| Formula | Functional | Remark | Zero-frequency dielectric constant |
|---|---|---|---|
| amorphous Si0.77Y0.15B0.08O1.371N0.343 | ML-r²SCAN | a learned potential made the glass | 6.6 |
| amorphous In17Ge12S62Se9 | ML-r²SCAN | a learned potential made the glass | 10 |
| amorphous B0.65Zn0.35O0.777N0.366 | ML-r²SCAN | a learned potential made the glass | 7.4 |
| amorphous Si30Se61Te9 | ML-r²SCAN | a learned potential made the glass | 6.3 |